Surrogate-model predictions

When the complex formed by Br at the Te position and a Te vacancy in sphalerite-type cadmium(II) telluride is calculated with estimated HSE06, the complex binding energy (isolated defects minus complex) for neutral pair from neutral constituents is 0.28 eV. When Ge_i diffusion in zinc-blende aluminium arsenide (q=-2) is calculated with ML-r2SCAN, the migration barrier is 1.16 eV.